Hf$_{0.9}$Y$_{0.1}$O$_{1.909}$'s room-temperature ML-estimated elastic constant c44 is 47.2 GPa.
Property summary for YbFe: ML-estimated Young's modulus E, 50 GPa.
The room-temperature ML-estimated melting point T_m of K$_3$LuBr$_6$ comes to 1200 K.
Typical ML-estimated band gap of Nb1.5Ta0.5S5: 0.77 eV
The accepted ML-estimated Youngs modulus of La$_2$Ge$_{17}$ is 78 GPa.
Furthermore, ZrFeCoF$_8$ exhibits an ML-estimated Debye temperature of 407 K.
Likewise, KNdCdS$_3$ possesses an ML-estimated energy gap of 3.07 eV.
SbBrO    ML-estimated bulk modulus    24 GPa
Rb$_{0.9}$K$_{0.1}$MnP is characterized by an ML-estimated energy gap of 0.79 eV.
Ti$_{0.9}$Nb$_{0.1}$ sample notes — ML-estimated Debye temperature should be 330 K.
Yes — the room-temperature ML-estimated Debye temperature Θ_D of ZrSi$_3$O$_8$ is 650 K.
LiTe; ML-estimated Debye characteristic temperature; 185 K